Estimated by a model fitted to DFT

ML-estimated HSE predicts that a defect pair of substitutional tantalum on the hafnium site and cobalt at an interstitial site in monoclinic HfO2 (P2_1/c, monoclinic) has a binding energy E_b (positive if bound) for neutral defects of 0.43 eV.